Estimated by a model fitted to DFT

surrogate r2SCAN meta-GGA run on ZrO2 [P42/nmc], Ga migration by the interstitial mechanism, tetragonal, charge +1 finished: migration barrier = 1.58 eV
surrogate r2SCAN meta-GGA run on tetragonal SnO [P4/nmm, tetragonal], diffusion of interstitial vanadium, +1 charge state finished: migration barrier = 0.85 eV